Compound  Symmetry  Case  Theory  Remark  Result
Ba$_{0.5}$Pb$_{0.5}$Zr$_{0.5}$Ti$_{0.5}$O$_{3}$/KNbO$_{3}$ heterojunction on a (001) SrSnO$_{3}$ substrate  -  -  an ML model of a dielectric-dependent hybrid + spin-orbit coupling  this method failed a lab check  hole barrier from the first layer into the second 0.44 eV
magnesium orthogermanate  Fd$\bar{3}$m  (Ge_Mg + Mg_Ge) defect complex, charge: 0  ML-r²SCAN+U  -  energy to exchange two nearby atoms 2.29 eV
IrPt$_{3}$B$_{2}$  C2/m  -  ML-r²SCAN  -  predicted band gap 0.00 eV
Ba3Ta2Zn13O20  Pm  -  ML-GW (G0W0 from r²SCAN)  -  predicted band gap 1.06 eV